Properties predicted by machine learning for materials that may not exist.

compound, space group, case, functional, remark, result
"Ga–Sb–Se–S glass (9 at.% Ga, 72 at.% Sb, 14 at.% Se and 5 at.% S)", -, -, an ML model of a learned potential, -, density 5.69 g/cm³
Y, "I4_1/amd, #141", isolated Al solute atom, ML-r2SCAN, -, heat of solution from its element -0.72 eV
"a-ZrO2 with a Bi3Sr overlayer, interfacial oxygen 2 nm⁻²", -, -, ML-r2SCAN, a learned potential made the glass, unrelaxed work of separation 2.16 J/m²
Zr9Zn4O3, "P6_3/mmc, #194", -, ML-r2SCAN+rVV10, -, shear modulus 70 GPa
Zr3IrAl3Sn2, Ibam, -, ML-r2SCAN, -, plasma frequency 2.43 eV
SrMnMgP2, I-4m2, -, ML-HSE06, -, predicted band gap 1.52 eV
NaBr(100) (Fm-3m)/SnO2(100) (P4_2/mnm) interface, -, -, ML-r2SCAN+rVV10, this method failed a lab check, work of separation 0.38 J/m²
"a-HfO2 with a crystalline Ir3Zn overlayer, interfacial oxygen 7 nm⁻²", -, -, ML-r2SCAN, a learned potential made the glass, unrelaxed work of separation 2.13 J/m²
"SiYScON glass (18.7 at.% Si, 17.9 at.% Y, 3.2 at.% Sc, 42.8 at.% O and 17.5 at.% N)", -, -, ML-r2SCAN, a learned potential made the glass, formation energy -2.81 eV/atom
Sc(0001)/monolayer SnSe2 contact, -, -, ML-r2SCAN+rVV10, -, unrelaxed work of separation 7.67 J/m²
MgAl4Ti11As17, R-3, -, ML-r2SCAN, -, shear modulus 61 GPa
Ta5Al, P4/mmm, -, ML-r2SCAN, -, bulk modulus 189 GPa
"indium yttrium zinc oxide glass (Y/(In+Y+Zn) = 0.31, Zn/(In+Y+Zn) = 0.12)", -, -, ML-r2SCAN+rVV10, a learned potential made the glass, density 6.21 g/cm³
NaAgSnTe2, P2/c, (102) surface, ML-r2SCAN+rVV10, -, surface energy 0.33 J/m²
TaAl3 on a SiGe(110) substrate, -, -, ML-r2SCAN, -, interface energy 1.25 J/m²
TiSe2O7, "Fdd2, #43", -, ML-HSE06, -, electronic permittivity 3.48
La3AgSiS7, "P6_3, #173", "P-on-S substitution (P_S), under the most favorable growth conditions for the defect", ML-r2SCAN with HSE06 band edges, further charges may be stable, formation energy with Fermi level in mid gap 1.26 eV
BaSrCu2S3, "R3m, #160", (01-12) facet, ML-r2SCAN+rVV10, -, ionization potential 3.64 eV
AgBiSb3TeS6, I4/mcm, -, ML-r2SCAN+rVV10, -, predicted band gap 0.00 eV
amorphous In40As25Ga17Ge18 oxide, -, -, ML-r2SCAN, a learned potential made the glass, static dielectric constant 11.8
Cu2MgInSe3S, "Cm, #8", "neutral missing S atom (v_S), sulfur-rich environment", ML-r2SCAN, -, formation energy 2.38 eV
Ta3GaB4S2, P-6m2, -, ML-r2SCAN, -, resistivity at 300 K 34.6 μΩ cm
C5H8FAsO3, "P2_12_12_1, #19", -, ML-HSE06, -, predicted band gap 6.22 eV
CoSi2NiW2O12, C2/c, -, ML-HSE06, -, electronic permittivity 4.16